Calculated results with some random noise added

monoclinic Ga₂O₃, Be_Ga–V_O pair / approximate DFT-HSE06 / association energy ((Be_Ga–V_O)• from Be_Ga′ + V_O••, energy released on pairing) 1.5 eV
HfO₂ [Pca2₁], La_Hf–Zr_Hf pair / approximate DFT-HSE06 (remark: the host may rearrange around La_Hf–Zr_Hf(+1); the host may rearrange around La_Hf–Zr_Hf(+2)) / charge-state transition level (+1/+2) referenced to the VBM 0.51 eV
rock-salt MgO, B_Mg–Sc_Mg pair / approximate DFT-HSE06 / charge-state transition level (+1/+2) referenced to the VBM 5.33 eV
CuAu-I ordered InGaAs2 [P-4m2], S on As's site next to S on As's site, an ordered alloy / approximate DFT-HSE06 / association energy (Fermi energy at the conduction band edge, energy released on pairing) 0.03 eV
diamond cubic Si [Fd-3m], C on Si's site next to interstitial Cr / approximate DFT-HSE06 / association energy ((C_Si–Crᵢ)• from C_Si× + Crᵢ•, energy released on pairing) -0.44 eV
rutile TiO2 [P42/mnm], F on O's site next to a vacancy of O / approximate DFT-HSE06 (remark: sensitive to the host's soft mode) / association energy ((F_O–V_O)× from F_O× + V_O×, energy released on pairing) 0.36 eV
zinc-blende GaAs, Mg_Ga–Liᵢ pair / approximate DFT-HSE06 / association energy (Fermi energy at the valence band edge, energy released on pairing) 0.71 eV
zinc-blende SiGe, Hᵢ center, alloy with ordered site occupancy / approximate DFT-HSE06 / charge-state transition level (-1/+1) referenced to the VBM 1.19 eV
ZrSiO₄ [I4₁/amd], iron diffusing interstitially, zircon-type, 3+ charge state, unpaired electrons: 5 / approximate DFT-HSE06 / barrier to migration in the [0 0 1] direction 0.52 eV
2H-WSe₂, Cl_Se–Re_W pair / approximate DFT-HSE06 (remark: at or just beyond a band edge in HSE06) / charge-state transition level (-1/0) referenced to the VBM 1.51 eV
bixbyite Y₂O₃, F_O–Si_Y pair / approximate DFT-HSE06 / association energy ((F_O–Si_Y)••• from F_O• + Si_Y••, energy released on pairing) -0.08 eV
rhombohedral LaAlO₃, F_O–N_O pair / approximate DFT-HSE06 / association energy (Fermi energy at mid-gap, energy released on pairing) 0.09 eV
wurtzite AlN [P6₃mc], Hf_Al–Hf_Al pair / approximate DFT-HSE06 / charge-state transition level (-1/0) referenced to the VBM 5.48 eV
Si₂N₂O [Cmc2₁], arsenic diffusing interstitially, orthorhombic, 1+ charge state / approximate DFT-r2SCAN (remark: At the highest saddle the closed shell isn't the lowest electronic state; If the spin changes on the way, to 2 unpaired electrons, the barrier in r2SCAN could be as low as 0.53 eV; If the spin changes on the way, to 2 unpaired electrons, the barrier in HSE06 could be as low as 0.58 eV) / barrier to migration in the [0 0 1] direction 0.67 eV
C [Fd-3m], Mg on C's site next to a vacancy of C / approximate DFT-HSE06 / association energy ((Mg_C–V_C)× from Mg_C× + V_C×, energy released on pairing) 9.01 eV
2H-MoS₂ [P6₃/mmc], F_S–Re_Mo pair / approximate DFT-HSE06 (remark: the donor level of Re_Mo is probably too deep) / association energy ((F_S–Re_Mo)′ from F_S′ + Re_Mo×, energy released on pairing) 0.5 eV
HfZrO₄ [Pc], Mg_Hf–Ti_Hf pair, alloy with ordered site occupancy / approximate DFT-HSE06 (remark: the host may rearrange around Mg_Hf–Ti_Hf(+2); the host may rearrange around Mg_Hf–Ti_Hf(+1)) / charge-state transition level (+1/+2) referenced to the VBM 0.64 eV
α-quartz SiO2 [P3221], Al on Si's site next to C on O's site / approximate DFT-HSE06 (remark: Al_Si–C_O(0) has rearranged away from the named sites) / association energy (Fermi energy at mid-gap, energy released on pairing) -0.16 eV
hexagonal GaN, Be_Ga–V_Ga pair / approximate DFT-HSE06 (remark: Be_Ga–v_Ga(+2) can rearrange into a lower defect; the host may rearrange around Be_Ga–v_Ga(+2); Be_Ga–v_Ga can rearrange into a lower defect) / association energy ((Be_Ga–V_Ga)•• from Be_Ga× + V_Ga• + h⁺, energy released on pairing) 1.25 eV
BeO [P6₃mc], oxygen-vacancy-assisted migration of oxygen-site carbon, wurtzite, neutral charge state / approximate DFT-HSE06 / energy barrier for migration within the (0 0 1) plane 3.12 eV
tungstenite (WS₂) [P6₃/mmc], Cl_S center / approximate DFT-HSE06 (remark: at or just beyond a band edge in HSE06) / charge-state transition level (-1/0) referenced to the VBM 1.82 eV
zircon-type HfSiO₄, Al_Si–Hᵢ pair / approximate DFT-HSE06 / charge-state transition level (0/+1) referenced to the VBM 0.51 eV
4H-SiC [P63mc], O on C's site next to P on Si's site / approximate DFT-HSE06 / association energy ((O_C–P_Si)• from O_C× + P_Si•, energy released on pairing) 1.48 eV
alpha-Al2O3 [R-3c], Ga on Al's site next to Zn on Al's site / approximate DFT-HSE06 / association energy ((Ga_Al–Zn_Al)• from Ga_Al× + Zn_Al•, energy released on pairing) 0.07 eV